Machine-learning estimates, not calculations

fcc Al(100)/orthorhombic PdSi(011) by ML-estimated r2SCAN+rVV10 → work of separation W_sep 2.1 J/m^2